Estimated by a model fitted to DFT

diamond cubic Si (Fd-3m), La on Si's site next to O on Si's site | estimated HSE06 (remark: shallow levels aren't counted) | (1+/0) charge transition level above the VBM 0.56 eV
alpha-gallium nitride, boron–antimony complex (BGa–SbGa) | surrogate HSE06 (remark: shallow levels aren't counted) | (2+/0) charge transition level above the VBM 3.16 eV
ordered Hf<sub>0.5</sub>Zr<sub>0.5</sub>O<sub>2</sub> (Pc, No. 7), aluminum–vacancy complex (AlHf–VZr), ordered alloy | estimated HSE06 (remark: shallow levels aren't counted) | (3−/5−) charge transition level above the VBM 2.22 eV